# Output of a DFT surrogate (not calculations)

ML-r²SCAN + SOC run on Cl6CsFr2In (Fm-3m) finished: k-linear conduction-band spin-splitting coefficient = 0.0000 eV Å
ML-r²SCAN + SOC run on BrH18NO6Si18 (P21/c) finished: k-linear conduction-band spin-splitting coefficient = 0.0000 eV Å
ML-r²SCAN + SOC run on F6SZn (R-3) finished: k-linear conduction-band spin-splitting coefficient = 0.0000 eV Å
ML-r²SCAN + SOC run on BrF6H3Hf (P-1) finished: k-linear conduction-band spin-splitting coefficient = 0.0000 eV Å
ML-r²SCAN + SOC run on ordered Fr5InBr4.5Cl1.5 (P21/c) finished: k-linear conduction-band spin-splitting coefficient = 0.0000 eV Å
ML-r²SCAN + SOC run on C6H16Cl2P2Sn (P-1) finished: k-linear conduction-band spin-splitting coefficient = 0.0000 eV Å
ML-r²SCAN + SOC run on CuHfKSe3 (Cmcm) finished: k-linear conduction-band spin-splitting coefficient = 0.0000 eV Å
ML-r²SCAN + SOC run on Ba2ZrMnInSnSe9 (P-1) finished: k-linear conduction-band spin-splitting coefficient = 0.0002 eV Å
ML-r²SCAN + SOC run on F3OV (P42/mnm) finished: k-linear conduction-band spin-splitting coefficient = 0.0000 eV Å
ML-r²SCAN + SOC run on GeKTe2 (P-3m1) finished: k-linear conduction-band spin-splitting coefficient = 0.0000 eV Å
ML-r²SCAN + SOC run on NbS6Sr2Tl (Pn-3) finished: k-linear conduction-band spin-splitting coefficient = 0.0000 eV Å
ML-r²SCAN + SOC run on CdCl3Rb (Pnma) finished: k-linear conduction-band spin-splitting coefficient = 0.0000 eV Å
ML-r²SCAN + SOC run on Cs2GaF5 (R-3m) finished: k-linear conduction-band spin-splitting coefficient = 0.0000 eV Å
ML-r²SCAN + SOC run on Ge3La2N4 (P-421m) finished: k-linear conduction-band spin-splitting coefficient = 0.0745 eV Å
ML-r²SCAN + SOC run on BiGeO4Rb (P21/m) finished: k-linear conduction-band spin-splitting coefficient = 0.0000 eV Å
ML-r²SCAN + SOC run on C12H15N3In (P-1) finished: k-linear conduction-band spin-splitting coefficient = 0.0000 eV Å
ML-r²SCAN + SOC run on ordered Ta0.5Nb0.5BiF8 (P21/m) finished: k-linear conduction-band spin-splitting coefficient = 0.0000 eV Å
ML-r²SCAN + SOC run on C4H4BrN2ScO3 (C2/c) finished: k-linear conduction-band spin-splitting coefficient = 0.0000 eV Å
ML-r²SCAN + SOC run on Nb2TeF8 (P2/c) finished: k-linear conduction-band spin-splitting coefficient = 0.0000 eV Å
ML-r²SCAN + SOC run on CsHNO2P (R-3) finished: k-linear conduction-band spin-splitting coefficient = 0.0000 eV Å
ML-r²SCAN + SOC run on As2Ca3In3Mg3SbSi3 (P31m) finished: k-linear conduction-band spin-splitting coefficient = 0.1231 eV Å
ML-r²SCAN + SOC run on AsK3La2O6 (C2/m) finished: k-linear conduction-band spin-splitting coefficient = 0.0000 eV Å
ML-r²SCAN + SOC run on CeNp2Rb3S6 (C2/m) finished: k-linear conduction-band spin-splitting coefficient = 0.0000 eV Å
ML-r²SCAN + SOC run on Hf2In2MgO18V4 (P2/m) finished: k-linear conduction-band spin-splitting coefficient = 0.0000 eV Å
ML-r²SCAN + SOC run on Ca3LuO6Rh (R-3c) finished: k-linear conduction-band spin-splitting coefficient = 0.0000 eV Å
ML-r²SCAN + SOC run on BrTeY (Pmmn) finished: k-linear conduction-band spin-splitting coefficient = 0.0000 eV Å
ML-r²SCAN + SOC run on Ag2O6SbTa (Fm-3m) finished: k-linear conduction-band spin-splitting coefficient = 0.0000 eV Å
ML-r²SCAN + SOC run on Bi3NdO6 (R3) finished: k-linear conduction-band spin-splitting coefficient = 0.9294 eV Å
ML-r²SCAN + SOC run on C20H13N3S (P-1) finished: k-linear conduction-band spin-splitting coefficient = 0.0000 eV Å
ML-r²SCAN + SOC run on Cl8Ga2Zn (P2/c) finished: k-linear conduction-band spin-splitting coefficient = 0.0000 eV Å
ML-r²SCAN + SOC run on C6H6Mg4O4 (P-1) finished: k-linear conduction-band spin-splitting coefficient = 0.0000 eV Å
ML-r²SCAN + SOC run on K2O4RbV (P21/m) finished: k-linear conduction-band spin-splitting coefficient = 0.0000 eV Å